Estimates, from a fitted model

Columns: ML-estimated formation enthalpy [eV/atom]; ML-estimated modulus of rigidity [GPa]; ML-estimated total thermal conductivity [W/(m K)]; ML-estimated volume per atom [Å³/atom]
Co2O6Te: -1.22, 103, 14.9, 10.02
cesium gold chloride (CsAuCl4) (No. 15): -1.09, 4.76, 0.71, 31.0
AsNSr3: -1.07, 39.7, 1.92, 26.0
Bi2Ge4S7: -0.41, 17.5, 1.09, 23.6
neodymium lanthanum oxide (Nd0.5La1.5O3): -3.73, 47.2, 2.18, 16.72
Ca7Cl2F12: -4.02, 36.0, 3.33, 14.41
titanium cobalt antimonide (TiCo2Sb): -0.46, 69, 17.0, 13.97
SbSnCl: -0.57, 15.2, 4.15, 28.9
MgGa5: -0.07, 26.2, 31.9, 19.06
TlInI3Br3: -0.67, 6.9, 0.384, 37.0
CuI2: -0.23, 8.8, 1.48, 32.1
Y-Ga-Al compound YGa1.43Al0.57: -0.68, 55, 20.4, 21.1
AsLi10N3S3: -0.94, 39.8, 2.62, 12.18
silver magnesium tungsten oxide (Ag2Mg2W3O12) (No. 198): -2.10, 33.5, 1.65, 12.70
Pt-Mn-Al compound Pt2MnAl: -0.78, 63, 39.9, 14.54
Ga-Pd compound Ga3Pd2: -0.62, 46.1, 52, 15.97